Estimates for ideal, clean interfaces

| formula | method | remark | interfacial work of separation [J m-2] |
|---|---|---|---|
| orthorhombic BaAg$_2$(011)/hexagonal MoN(11-20) | surrogate r²SCAN+rVV10 | - | 1.68 |
| Fm-3m Fe3Al(110) on Fm-3m Mg2Sn(110) | surrogate r²SCAN+rVV10 | this method failed a lab check: work of separation | 1.89 |
| cubic FeRh(111)/hexagonal Tc(0001) | surrogate r²SCAN+rVV10 | - | 4.39 |
| fcc Cu(110)/orthorhombic SrCaSn(100) | surrogate r²SCAN+rVV10 | this method failed a lab check: work of separation | 1.69 |
| tetragonal BaHfN$_2$(001)/chalcopyrite CuAlTe$_2$(110) | surrogate r²SCAN+rVV10 | - | 0.62 |
| Im-3m Nb(100) on I41/a CaWO4(001) | surrogate r²SCAN+rVV10 | this method failed a lab check: work of separation | 1.93 |
| bcc Na(100)/hexagonal WC(11-20) | surrogate r²SCAN+rVV10 | - | 1.48 |
| orthorhombic Na$_2$S$_5$(011)/rock-salt HoN(100) | surrogate r²SCAN+rVV10 | - | 0.5 |
| I4/mmm In(001) on Pnma Ba3GeO(010) | surrogate r²SCAN+rVV10 | this method failed a lab check: work of separation | 1.03 |
| Cmcm ScGe(111) on I4/mmm Bi2O2Se(112) | surrogate r²SCAN+rVV10 | this method failed a lab check: work of separation | 1.2 |
| Cu$_3$Au(111) on top of SnO$_2$(110) (rutile structure) | surrogate r²SCAN+rVV10 | this method failed a lab check: a work of adhesion's change between two substrates | 1.55 |
| I-4 Zr3Te(100) on Pnma Cr3C2(001) | surrogate r²SCAN+rVV10 | - | 3.52 |
| rock-salt NdSb(100)/tetragonal NbP(001) | surrogate r²SCAN+rVV10 | - | 2.35 |
| P63/mmc Ru(10-11) on P3121 GaPO4(0001) | surrogate r²SCAN+rVV10 | this method failed a lab check: work of separation | 2.19 |
| Fm-3m SnF3(100) on Pm-3m CsPbBr3(100) | surrogate r²SCAN+rVV10 | - | 0.37 |
| β′-TaRu(101)/antiperovskite Na$_3$OCl(100) | surrogate r²SCAN+rVV10 | this method failed a lab check: work of separation | 2.42 |